Machine-learning estimates for known or invented materials.

Sc2PdO4 (P21212), neutral O vacancy by ML-r²SCAN -> net moment change per monovacancy (ΔM_vac) 0.003 μB
PdRhTe6 (R-3), neutral rhodium vacancy (VRh) by ML-r²SCAN -> net moment change per monovacancy (ΔM_vac) 0.001 μB
MgAl2ZnTe2Au2 (P-3m1), neutral zinc vacancy (VZn) by ML-r²SCAN -> net moment change per monovacancy (ΔM_vac) -0.003 μB
Y11Co3Tc3B3P6N (P-6m2), neutral Tc vacancy by ML-r²SCAN -> net moment change per monovacancy (ΔM_vac) 0.024 μB